## La6IrTe2 (P-62m)
ML-r2SCAN+rVV10 results
predicted band gap: 0.00 eV